Surrogate-model predictions

Formula; Symmetry; Case; Theory; Result
4H-SiC; -; substitutional Cl on the C sublattice next to Pt in place of one Si atom; ML-predicted HSE06; complex binding energy with E_F at the valence band's top 0.72 eV
monoclinic HfO2; P21/c; one W atom in place of a host Hf atom with the Fe_i defect as its nearest neighbour; estimated HSE06; binding energy (positive if they attract) (W_Hf(-1) + Fe_i(-2) → W_Hf–Fe_i(-3)) 0.97 eV
α-Al2O3; -; complex of substitutional Nb on the Al sublattice and Zn on the Al site; estimated HSE06; defect-pair binding energy for Nb_Al(+2) + Zn_Al(-1) → Nb_Al–Zn_Al(+1) 1.12 eV
monoclinic ZrO2; -; complex of a single Mg atom replacing Zr and the Ni interstitial at nearest-neighbour separation; ML-predicted HSE06; neutral binding energy 4.42 eV
monoclinic Ga2O3; -; As on Ga's site next to Zn on Ga's site; ML-predicted HSE06; binding energy (positive if they attract) (between neutral defects) 2.4 eV